Estimates from a network trained on simulations for materials that may not exist (not simulated directly):

ML-r²SCAN predicts that Fr2ScF5 (space group P4/mmm) (at 300 K) has a heat-capacity-weighted anharmonic linewidth (% of frequency) of 6.87.
ML-r2SCAN+U gives SnMnZn2O6 (space group R3) (at 300 K) a heat-capacity-weighted anharmonic linewidth (% of frequency) of 2.48.